Surrogate-model predictions

At the surrogate r²SCAN+rVV10 level, P21/m NbSe3(001) on P63/mmc Co(10-10) shows a work of separation per unit area of 1.9 J m-2.

According to surrogate r²SCAN+rVV10, Cu3Al(100) covered by Ta2Te3(20-1) has a work of separation per unit area of 0.8 J m-2.